Surrogate-model predictions

Fm-3m GeTe(111) on Cmc21 Ag5SbS4(110) | surrogate r2SCAN+rVV10 | work of separation 0.67 J/m^2
gallium(010) coating on MgB-terminated magnesium diboride (10−14) (aluminium diboride structure) | surrogate r2SCAN+rVV10 (remark: this method has passed no lab check, and failed one on pairs that react) | work of separation 2.05 J/m^2
orthorhombic Ag3PSe4(110) with a tetragonal strontium peroxide (001) overlayer | surrogate r2SCAN+rVV10 | work of separation 0.32 J/m^2
hexagonal hafnium(10-11) with a tetragonal CoGa3(001) overlayer | surrogate r2SCAN+rVV10 | work of separation 3.78 J/m^2
rhombohedral barium hexafluorostannate (10-10) with a monoclinic niobium diantimonide (20-1) overlayer | surrogate r2SCAN+rVV10 (remark: this method failed a lab check: work of separation) | work of separation 0.31 J/m^2
monoclinic HgCdO2(11-1) with a hexagonal niobium disilicide (10-10) overlayer | surrogate r2SCAN+rVV10 (remark: this method failed a lab check: work of separation) | work of separation 2.67 J/m^2
rhombohedral B13C2(0001) with a cubic SrMg(111) overlayer | surrogate r2SCAN+rVV10 | work of separation 3.73 J/m^2
hexagonal tantalum disilicide (10-10) with a tetragonal HfSiS(001) overlayer | surrogate r2SCAN+rVV10 | work of separation 1.42 J/m^2
orthorhombic molybdenum diphosphide (111) with a rhombohedral nickel subsulfide (01-12) overlayer | surrogate r2SCAN+rVV10 | work of separation 2.61 J/m^2
L21 Co2FeAl(110) with a fcc gold(110) overlayer | surrogate r2SCAN+rVV10 | work of separation 3.18 J/m^2
Im-3m Cr(100) on Pm-3m MgAu(100) | surrogate r2SCAN+rVV10 | work of separation 2.65 J/m^2
rhombohedral NaInS2(10-14) with a tetragonal hafnium oxide (001) overlayer | surrogate r2SCAN+rVV10 | work of separation 0.43 J/m^2
cubic YNiBi(100) with a monoclinic Ni3Sn4(001) overlayer | surrogate r2SCAN+rVV10 (remark: this method failed a lab check: work of separation) | work of separation 2.03 J/m^2
orthorhombic magnesium heptaboride (001) with a monoclinic Co2Al9(101) overlayer | surrogate r2SCAN+rVV10 (remark: this method failed a lab check: work of separation) | work of separation 3.09 J/m^2
Fd-3m SrPd2(100) on R-3m Ca2PI(10-14) | surrogate r2SCAN+rVV10 (remark: this method failed a lab check: work of separation) | work of separation 1.15 J/m^2
monoclinic HZO(001) [ferroelectric hafnia (100)] with an AlB2-type yttrium disilicide (10-11) overlayer | surrogate r2SCAN+rVV10 (remark: this method failed a lab check: work of separation) | work of separation 1.14 J/m^2
Im-3m K(111) on Fd-3m LiZn(111) | surrogate r2SCAN+rVV10 | work of separation 0.5 J/m^2
Ag(001) on VN(110) (rock salt structure) | surrogate r2SCAN+rVV10 (remark: this method has passed no lab check, and failed one on pairs that react) | work of separation 1.97 J/m^2
P4/mmm CoPt(001) on Pm-3m KMgH3(100) | surrogate r2SCAN+rVV10 (remark: this method failed a lab check: work of separation) | work of separation 0.88 J/m^2
R-3m PdCoO2(01-15) on P21/c MoO2(010) | surrogate r2SCAN+rVV10 | work of separation 1.65 J/m^2
cubic ZrMo2(111) with an α-W(110) overlayer | surrogate r2SCAN+rVV10 | work of separation 6.05 J/m^2
tetragonal CZTSe(100) with a cubic MgPd(100) overlayer | surrogate r2SCAN+rVV10 (remark: this method failed a lab check: work of separation) | work of separation 1.7 J/m^2
hexagonal cadmium sulfide (10-10) with a hexagonal ZrNi3(10-10) overlayer | surrogate r2SCAN+rVV10 (remark: this method failed a lab check: work of separation) | work of separation 1.92 J/m^2
Pm-3m YbPd(111) on P4/mbm YB4(100) | surrogate r2SCAN+rVV10 | work of separation 3.04 J/m^2
Fm-3m VH2(110) on I41/amd Mo2N(001) | surrogate r2SCAN+rVV10 | work of separation 3.23 J/m^2
chalcopyrite CaGeN2(110) with a trigonal CaZn2P2(0001) overlayer | surrogate r2SCAN+rVV10 | work of separation 1.18 J/m^2
orthorhombic dicalcium silicate (010) with an orthorhombic bismuth metasilicate (100) overlayer | surrogate r2SCAN+rVV10 | work of separation 1.73 J/m^2
cubic silicon(111) with a hcp erbium(10-10) overlayer | surrogate r2SCAN+rVV10 (remark: this method failed a lab check: work of separation) | work of separation 3.19 J/m^2
perovskite lanthanum rhodate (110) with a tetragonal tantalum dioxide (100) overlayer | surrogate r2SCAN+rVV10 (remark: this method failed a lab check: work of separation) | work of separation 1.59 J/m^2
tantalum(110) coating on vanadium nitride (110) (rock salt structure) | surrogate r2SCAN+rVV10 (remark: this method has passed no lab check, and failed one on pairs that react) | work of separation 4.71 J/m^2
titanium disilicide (111) [Fddd] with a hexagonal Zr5Si3(10-11) overlayer | surrogate r2SCAN+rVV10 | work of separation 3.11 J/m^2
tetragonal bismuth oxychloride (001) with a monoclinic hafnium triselenide (001) overlayer | surrogate r2SCAN+rVV10 | work of separation 0.22 J/m^2